Predictions of a model fitted to DFT for possibly hypothetical materials:

Task: estimate the ML-r2SCAN+U and HSE06 result for MnO(SO4) [C2/c].
Answer: static dielectric constant 17.3

Q: What does ML-r2SCAN meta-GGA give for a MgTi gate on a-Al2O3, with 4.5 interfacial O atoms per nm² (remark: a learned potential made the glass; this method failed a lab check)?
A: The effective work function is 3.38 eV.

Task: estimate the ML-r2SCAN+U result for KNaPrNbO5 [P4/mmm] (at 300 K).
Answer: isotopically pure lattice thermal conductivity 2.73 W/(m K)

Q: What does ML-DD-r2SCANH give for Na2CrO3 [Cc]?
A: The predicted band gap is 3.88 eV.